compound & symmetry & system & method & remark & result \\
\hline
Cu2GaInTe4 & I-4 & (102) surface & ML-r²SCAN & - & filled surface states above valence top 0.186 eV \\
K2NiTiO4 & Pca21 & - & ML-r2SCAN+U & - & longitudinal sound speed 4.97 km/s \\
tetragonal Sr$_3$Mn$_2$N$_6$ & I4/mmm, No. 139 & - & ML-r²SCAN & - & interband ε2 (1.5 eV) 7.7 \\
rhombohedral CaDyMn$_3$Fe$_3$B$_4$ & R$\bar{3}$m, No. 166 & - & ML-r²SCAN & - & width of hyperbolic range 0.000 eV \\
monoclinic OsSe$_2$F & C2/m, No. 12 & - & ML-r²SCAN & - & hydrostatic bulk modulus 56 GPa \\
ScY5Pd4 & Immm & - & ML-r²SCAN & - & permittivity at 633 nm (ε2) 11.2 \\
orthorhombic Pt$_3$Au$_2$Ag$_8$ & Cmmm, No. 65 & - & ML-r²SCAN & - & interband ε2 (1 eV) 26.5 \\
monoclinic Cs$_2$Au$_2$CdAl$_2$ & C2/m, No. 12 & - & ML-r2SCANh & - & net moment 0.000 μB per atom \\
hexagonal Mg$_5$Co$_2$ & P6$_3$/mmc, No. 194 & - & ML-r²SCAN & - & reflectance (650 nm) 62.2 % \\
rhombohedral Tb$_2$CuSn$_4$Au & R$\bar{3}$, No. 148 & - & ML-r²SCAN & - & longitudinal sound speed 3.63 km/s \\
Sc5U5Si4Ge4 & I-4m2 & - & ML-r²SCAN & - & elastic constant (C13) 47 GPa \\
trigonal AlCrAsO$_6$ & P$\bar{3}$1c, No. 163 & - & ML-r2SCAN+U & - & bulk over shear modulus 1.72 \\
tetragonal YPdPtIn$_2$ & P4/nmm, No. 129 & - & ML-r²SCAN & - & states at Fermi level with spin-orbit coupling 0.548 per eV per atom \\
amorphous Ge$_{12}$As$_{11}$S$_{77}$ (at.%) & - & - & ML-r2SCAN+rVV10 & a learned potential made the glass & mean bond length 2.197 Å \\
hexagonal lutetium cobaltite & P6$_3$cm, No. 185 & - & ML-r2SCAN shifted to the HSE06 gap & - & birefringence at 589 nm 0.127 \\
tetragonal Sc$_2$O$_2$(SO$_4$) & I4$_1$/acd, No. 142 & - & ML-r²SCAN & - & elastic constant (C66) 67.7 GPa \\